A fitted model's guesses for real and hypothetical materials (not simulated directly)

ML-r2SCAN+U run on Ba2LaO6W [#14] (remark: without LO-TO splitting) finished: highest phonon wavenumber at q = 0 (without LO–TO splitting) = 768 cm⁻¹
ML-HSE06 run on In2O6Y [#8] finished: estimated band-gap energy = 2.1 eV
ML-r2SCAN0 run on AsO15Se3Y5 [#156] (remark: without LO-TO splitting) finished: highest phonon wavenumber at q = 0 (without LO–TO splitting) = 893 cm⁻¹
ML-r2SCAN+U run on MoO4Sr2 [#71] finished: bulk modulus B = 141 GPa
ML-r2SCAN run on AlAuCu [#62] (remark: without LO-TO splitting) finished: highest phonon wavenumber at q = 0 (without LO–TO splitting) = 305 cm⁻¹
ML-r2SCAN run on B2BiFO4 [#145] (remark: without LO-TO splitting) finished: highest phonon wavenumber at q = 0 (without LO–TO splitting) = 1159 cm⁻¹
ML-r2SCAN+rVV10 run on amorphous GeSbSe (atomic ratio Ge:Sb:Se = 5:19:76) (remark: a learned potential made the glass) finished: Young's modulus E = 16 GPa
ML-r2SCAN with HSE06 band edges run on ordered In0.5Al0.5P [#24], P self-interstitial (P_i) (remark: further charges may be stable) finished: (0/-1) level relative to the valence band maximum = 1.3 eV